Rough figures, taken from calculations and perturbed at random.

The short answer is that the approximate r2SCAN meta-GGA segregation energy (from the interior of Al0.25Ga0.75N) for magnesium sitting on aluminum or gallium sites where the Al$_{0.25}$Ga$_{0.75}$N layer meets the underlying GaN(0001) (sheet concentration of 2.85×10¹⁴ atoms/cm²) is about 0.0 eV.
The entry for nitrogen replacing oxygen next to gallium replacing germanium in argutite (GeO$_{2}$) records the approximate HSE06 hybrid DFT metastable transition level above valence band (+2/+1) as about 1.29 eV.
The approximate HSE06 hybrid DFT functional places the binding energy (positive if they attract) (between neutral defects) for a selenium substitutional next to an antimony substitutional in diamond cubic Si (Fd$\bar{3}$m) at about 0.46 eV.
For aluminum replacing silicon next to aluminum replacing silicon in β-Si$_{3}$N$_{4}$, the binding energy (positive if they attract) (Al_Si(0) + Al_Si(0) → Al_Si–Al_Si(0)) at the approximate HSE06 hybrid DFT level of theory is about 0.08 eV.
